Q: What does ML-HSE give for amorphous (SiO2)0.843(Al2O3)0.081(TiO2)0.076 (remark: a learned potential made the glass)?
A: The estimated electronic gap counting tail states is 4.8 eV.

Q: What does ML-HSE give for amorphous Si59Ta41 oxynitride with 14% N (remark: a learned potential made the glass)?
A: The estimated electronic gap counting tail states is 3.8 eV.

Q: What does ML-HSE give for amorphous Si90Sc10 oxynitride with 7% N (remark: a learned potential made the glass)?
A: The estimated electronic gap counting tail states is 5.1 eV.

Task: estimate the ML-HSE result for amorphous Si29Se34S37 (at.%) (remark: a learned potential made the glass).
Answer: estimated band gap Eg excluding band-tail states 3.3 eV

Task: estimate the ML-r²SCAN result for amorphous Si17.6Mg12.9Sc8.6O60.9 (remark: a learned potential made the glass).
Answer: estimated electronic gap counting tail states 4.3 eV

Task: estimate the ML-HSE result for amorphous Ge20Si12As32Se8S28 (at.%) (remark: a learned potential made the glass).
Answer: estimated band gap Eg excluding band-tail states 2.0 eV

Task: estimate the ML-r²SCAN result for amorphous (SiO2)0.658(Al2O3)0.18(La2O3)0.062(TiO2)0.099 (remark: a learned potential made the glass).
Answer: estimated electronic gap counting tail states 3.3 eV

Q: What does ML-r²SCAN give for amorphous (Ta2O5)0.562(SiO2)0.438 (remark: a learned potential made the glass)?
A: The estimated electronic gap counting tail states is 3.8 eV.

Q: What does ML-r2SCAN+D3 give for amorphous Ga12Si17Sb10Se43S18 (at.%) (remark: a learned potential made the glass)?
A: The estimated band gap Eg excluding band-tail states is 2.0 eV.

Task: estimate the ML-HSE result for amorphous Mg0.61Si0.39O0.91N0.32 (remark: a learned potential made the glass).
Answer: estimated electronic gap counting tail states 4.0 eV

Q: What does ML-r²SCAN give for amorphous (Ga2O3)0.56(Y2O3)0.38(Al2O3)0.06 (remark: a learned potential made the glass)?
A: The estimated electronic gap counting tail states is 3.6 eV.

Task: estimate the ML-HSE result for amorphous Ge27Sb9Te64 (at.%) (remark: a learned potential made the glass).
Answer: estimated band gap Eg excluding band-tail states 1.2 eV

Task: estimate the ML-r²SCAN result for amorphous (SiO2)0.632(Al2O3)0.263(Sc2O3)0.053(MgO)0.053 (remark: a learned potential made the glass).
Answer: estimated electronic gap counting tail states 4.4 eV

Task: estimate the ML-r²SCAN result for amorphous (MgO)0.658(Al2O3)0.193(SiO2)0.099(Ta2O5)0.05 (remark: a learned potential made the glass).
Answer: estimated electronic gap counting tail states 4.0 eV

Q: What does ML-r²SCAN give for amorphous Al51Si49 oxynitride with 9% N (remark: a learned potential made the glass)?
A: The estimated electronic gap counting tail states is 3.9 eV.

Q: What does ML-r2SCAN+D3 give for amorphous Ga9As3Te83Se5 (remark: a learned potential made the glass)?
A: The estimated band gap Eg excluding band-tail states is 0.9 eV.

Task: estimate the ML-r2SCAN+D3 result for amorphous As14Se86 (at.%) (remark: a learned potential made the glass).
Answer: estimated band gap Eg excluding band-tail states 1.6 eV

Task: estimate the ML-HSE result for amorphous Y56Sb44 oxynitride with 10% N (remark: a learned potential made the glass).
Answer: estimated electronic gap counting tail states 3.6 eV

Task: estimate the ML-HSE result for amorphous (MgO)0.723(SiO2)0.23(Y2O3)0.047 (remark: a learned potential made the glass).
Answer: estimated electronic gap counting tail states 5.0 eV

Task: estimate the ML-HSE result for amorphous Ge27As10Te63 (at.%) (remark: a learned potential made the glass).
Answer: estimated band gap Eg excluding band-tail states 1.3 eV

Task: estimate the ML-r²SCAN result for amorphous Si0.69Al0.31O0.922N0.615 (remark: a learned potential made the glass).
Answer: estimated electronic gap counting tail states 3.6 eV

Task: estimate the ML-r²SCAN result for amorphous Si0.73Mg0.27O1.014N0.477 (remark: a learned potential made the glass).
Answer: estimated electronic gap counting tail states 3.5 eV

Task: estimate the ML-HSE result for amorphous As52Ti48 oxynitride with 38% N (remark: a learned potential made the glass).
Answer: estimated electronic gap counting tail states 2.7 eV

Q: What does ML-r²SCAN give for amorphous (MgO)0.59(SiO2)0.35(TiO2)0.06 (remark: a learned potential made the glass)?
A: The estimated electronic gap counting tail states is 3.5 eV.